Estimates for ideal, clean interfaces

CoAl(110)/molybdenum disilicide-structured WSi2(001) interface
functional: ML-r²SCAN+rVV10
remark: this method has passed no lab check, and failed one on pairs that react
work of separation: 3.8 J/m²

I4/mmm In(110) on Im-3m Ta(110)
functional: ML-r²SCAN+rVV10
work of separation: 2.66 J/m²